ML estimates for known or invented materials (not simulated directly).

crystal & space group & system & theory & surface energy σ [J m-2] \\
\hline
In$_{11}$P$_{16}$ & P$\bar{4}$m2 & (113) face & ML-r²SCAN & 0.62 \\
CaLa2YIr & P4/mmm & (112) surface & ML-r²SCAN & 0.73 \\
NbAlB & Cmcm & (110) face & ML-r²SCAN & 2.26 \\
KTi5Se8 & C2/m & (010)-oriented surface & ML-r²SCAN & 0.51 \\